Properties predicted by machine learning for known or invented materials

Co2Ga7Mg2 (space group P-1, #2)
functional: ML-DFT (r2SCAN)
interband ε2 (1.25 eV): 35

BeBiScSe4 (space group I-4, #82)
functional: ML-r²SCAN shifted to the HSE06 gap
refractive index at 589 nm (along c): 3.5

Ca3GaMg3Pt2 (space group P-62m, #189)
functional: ML-DFT (r2SCAN)
sunlight absorbed by an opaque piece: 34 %

bcc Mo(110) on a tetragonal ZrO2(100) substrate, fit 4
functional: ML-r²SCAN+rVV10 with HSE06 band edges
remark: this method failed a lab check
hole barrier: 4.4 eV